Rough figures, taken from calculations and perturbed at random

approximate hybrid DFT (HSE06) gives the B_Si–Vac_Si center in 4H-silicon carbide (remark: B_Si–v_Si(0) can rearrange into a lower defect; B_Si–v_Si can rearrange into a lower defect; v_Si can rearrange into a lower defect) a pair binding energy (B_Si× + Vac_Si× ⇌ (B_Si-Vac_Si)×, isolated defects minus complex) of 1.06 eV.
approximate hybrid DFT (HSE06) gives the La_Zr–W_Hf center in HfZrO₄ (HZO) [Pc, monoclinic] (modeled as an ordered alloy) (remark: La_Zr–W_Hf(-7) may not be converged; some electrons of La_Zr–W_Hf(-7) may be the host's own; the host may rearrange around La_Zr–W_Hf(-7); some electrons of W_Hf(-6) may be the host's own; W_Hf(-6) may not be converged; the host may rearrange around W_Hf(-6)) a pair binding energy (Fermi level at the conduction band minimum, isolated defects minus complex) of 0.06 eV.
approximate hybrid DFT (HSE06) predicts that the N_O–Cuᵢ center in alpha-quartz silica [P3₂21, trigonal] has a pair binding energy (neutral defects, isolated defects minus complex) of 5.03 eV.
approximate hybrid DFT (HSE06) predicts that N on O's site next to interstitial H in HfSiO4 [I41/amd] has a pair binding energy (N_O• + Hᵢ• ⇌ (N_O-Hᵢ)••, isolated defects minus complex) of 0.12 eV.
approximate hybrid DFT (HSE06) gives the C_O–Fᵢ center in monoclinic zirconia (remark: C_O–F_i can rearrange into a lower defect; F_i can rearrange into a lower defect) a pair binding energy (C_O′′ + Fᵢ′ ⇌ (C_O-Fᵢ)′′′, isolated defects minus complex) of -0.25 eV.
approximate hybrid DFT (HSE06) gives the N_As–Hᵢ center in cubic gallium arsenide a pair binding energy (Fermi level at the valence band maximum, isolated defects minus complex) of 1.81 eV.
approximate hybrid DFT (HSE06) predicts that the La_Hf–Sc_Hf center in monoclinic hafnium oxide [P2₁/c, monoclinic] has a pair binding energy (La_Hf′ + Sc_Hf′ ⇌ (La_Hf-Sc_Hf)′′, isolated defects minus complex) of -0.22 eV.
approximate hybrid DFT (HSE06) gives the Be_C–Hᵢ center in C (carbon) [Fd3̄m, cubic] a pair binding energy (Be_C′ + Hᵢ× ⇌ (Be_C-Hᵢ)′, isolated defects minus complex) of 4.62 eV.
approximate hybrid DFT (HSE06) predicts that the Ge_Si–Te_Si center in silicon-I has a pair binding energy (Ge_Si× + Te_Si• ⇌ (Ge_Si-Te_Si)•, isolated defects minus complex) of 0.29 eV.
approximate hybrid DFT (HSE06) gives the S_P–Vac_In center in zinc blende indium phosphide (remark: S_P–v_In(+1) can rearrange into a lower defect; S_P–v_In can rearrange into a lower defect; v_In(0) can rearrange into a lower defect; the host may rearrange around v_In(0); v_In can rearrange into a lower defect) a pair binding energy (S_P• + Vac_In× ⇌ (S_P-Vac_In)•, isolated defects minus complex) of 0.07 eV.
approximate hybrid DFT (HSE06) predicts that the Ca_Y–F_O center in bixbyite yttrium oxide (remark: the host may rearrange around Ca_Y(+1)) has a pair binding energy (Fermi level at the host's own trapped hole's level, isolated defects minus complex) of 0.25 eV.
approximate hybrid DFT (HSE06) gives C on O's site next to Cl on O's site in alpha-Al2O3 [R-3c] (remark: the host may rearrange around C_O–Cl_O(+3)) a pair binding energy (C_O•• + Cl_O• ⇌ (C_O-Cl_O)•••, isolated defects minus complex) of 0.02 eV.